Surrogate-model predictions

Ti4O5(001)/Zn(0001) junction by ML-predicted r2SCAN+rVV10 => work of separation W_sep 1.33 J/m^2
TiAl(110)/V(110) junction by ML-predicted r2SCAN+rVV10 => work of separation W_sep 3.99 J/m^2
Nb3Sn(111)/TiGe2(010) junction by ML-predicted r2SCAN+rVV10 => work of separation W_sep 3.25 J/m^2
MnPt(001)/Yb(100) junction by ML-predicted r2SCAN+rVV10 => work of separation W_sep 2.74 J/m^2
Fe2B(211)/ZrGe2(010) junction by ML-predicted r2SCAN+rVV10 => work of separation W_sep 3.24 J/m^2
Mo3Ga(110)/K2Te(110) junction by ML-predicted r2SCAN+rVV10 (remark: this method failed a lab check: work of separation) => work of separation W_sep 1.1 J/m^2
TiN(100)/V6Si5(110) junction by ML-predicted r2SCAN+rVV10 => work of separation W_sep 2.39 J/m^2
Al(001) bonded to MnP-structured NiGe(210) by ML-predicted r2SCAN+rVV10 (remark: this method has passed no lab check, and failed one on pairs that react) => work of separation W_sep 2.26 J/m^2
Na2PtO2(011)/Bi2O2Te(101) junction by ML-predicted r2SCAN+rVV10 => work of separation W_sep 0.63 J/m^2
P63/mmc NbSe2(0001) on Im-3m Mo(111) by ML-predicted r2SCAN+rVV10 => work of separation W_sep 2.36 J/m^2
P63/mcm Zr5Si3(10-10) on R-3m KHoS2(10-14) by ML-predicted r2SCAN+rVV10 (remark: this method failed a lab check: work of separation) => work of separation W_sep 1.59 J/m^2
Pt3Si(110)/Ta2N(10-10) junction by ML-predicted r2SCAN+rVV10 => work of separation W_sep 4.14 J/m^2
Y(0001) bonded to W-terminated CuAl2-structured W2B(001) by ML-predicted r2SCAN+rVV10 (remark: this method has passed no lab check, and failed one on pairs that react) => work of separation W_sep 3.62 J/m^2
HfSi2(021)/LiI(110) junction by ML-predicted r2SCAN+rVV10 (remark: this method failed a lab check: work of separation) => work of separation W_sep 0.32 J/m^2
R3m Sb2TeSe2(0001) on P21/m V2O5(001) by ML-predicted r2SCAN+rVV10 => work of separation W_sep 0.32 J/m^2
V(110) bonded to Al-terminated 211 MAX-structured Ta2AlC(0001) by ML-predicted r2SCAN+rVV10 (remark: this method has passed no lab check, and failed one on pairs that react) => work of separation W_sep 4.03 J/m^2